Formula	Symmetry	Functional	Remark	Result
zinc tungsten germanium oxide glass (W/(Zn+W+Ge) = 0.25, Ge/(Zn+W+Ge) = 0.18)	-	ML-r2SCAN+rVV10	a learned potential made the glass	density (d) 5.7 g/cm^3
monoclinic AlWO$_3$	P2$_1$/m	ML-r2SCAN+U and HSE06	-	static dielectric constant κ 8